Machine-learning estimates, not calculations

| crystal | symmetry | system | method | result |
|---|---|---|---|---|
| HfO2 | - | Ni(Hf) diffusing via V(Hf) in charge state +2, polar orthorhombic | ML-predicted HSE06 | migration barrier 2.88 eV |
| rock-salt MgO | - | As_Mg–V_Mg complex carrying total charge -1 | ML-estimated r2SCAN | migration energy 2.42 eV |
| Ga2O3 | - | interstitial Se atoms in charge state +2, β-phase | ML-predicted r2SCAN | migration energy 0.58 eV |
| CdTe | F-43m | Pd migration by the interstitial mechanism, zinc-blende, charge +2 | surrogate r2SCAN | energy barrier for diffusion (excluding formation) 0.67 eV |
| SiC | F-43m | As_C bound to a nearest-neighbour C vacancy with charge -2, 3C | ML-r2SCAN | diffusion barrier 3.81 eV |
| Al2O3 | C2/m | phosphorus hopping via vacancies, θ-phase, on O's site, paired with a vacancy of O, charge +1 | ML-r2SCAN | activation energy for migration 2.81 eV |
| WSe2 | - | diffusing Au interstitials in charge state -1, bulk 2H | estimated r2SCAN | migration enthalpy 1.23 eV |
| GaSb | F-43m | vacancy-assisted Ta on Ga sites (with V_Ga) with charge +2, zinc-blende | ML-predicted r2SCAN | migration barrier 1.93 eV |
| HfSiO4 | I41/amd | Cu migration by the interstitial mechanism, zircon-type, charge 0 | ML-predicted r2SCAN | activation energy for migration 0.17 eV |
| wurtzite GaN | - | Cl_N–V_N complex, q = +3 | ML-estimated r2SCAN | migration barrier 3.9 eV |
| wurtzite ZnO | - | As(O) diffusing via V(O) with charge +1 | ML-HSE06 | long-range migration barrier 1.92 eV |
| BeO | - | S on the O site paired with a O vacancy carrying total charge 0, wurtzite | ML-r2SCAN | diffusion barrier 5.62 eV |
| Y2O3 | Ia-3 | B migration by the interstitial mechanism, bixbyite, charge +3 | ML-estimated HSE06 | diffusion barrier 1.96 eV |
| SiO2 | P3221 | H migration by the interstitial mechanism, α-quartz, charge -1 | ML-r2SCAN | migration barrier 0.74 eV |
| Si2N2O | - | interstitial Re atoms in the +2 charge state, orthorhombic | surrogate HSE06 | diffusion barrier 0.89 eV |
| zinc-blende ZnS | - | diffusing Hf interstitials with charge +1 | ML-estimated r2SCAN | energy barrier for diffusion (excluding formation) 1.41 eV |